Surrogate-model predictions

estimated HSE06 predicts that Sb on Ge's site next to interstitial Co in diamond-cubic Ge (space group Fd-3m) has a binding energy of the complex for Fermi level in the middle of the gap (positive = bound) of -0.35 eV.
ML-estimated HSE06 gives Al on Si's site next to interstitial F in 4H-SiC (space group P63mc) a binding energy of the complex for Al_{Si}′ + F_{i}• ⇌ (Al_{Si}–F_{i})× (positive = bound) of 1.04 eV.
ML-HSE06 gives the Ag-O pair (Ag_{Zn}–O_{i}) in zinc blende ZnS a binding energy of the complex for Ag_{Zn}′ + O_{i}′′ ⇌ (Ag_{Zn}–O_{i})′′′ (positive = bound) of -0.82 eV.
surrogate HSE06 predicts that the Al-Cr pair (Al_{Si}–Cr_{i}) in disilicon dinitride oxide (space group Cmc21, orthorhombic) has a binding energy of the complex for neutral defects (positive = bound) of 4.06 eV.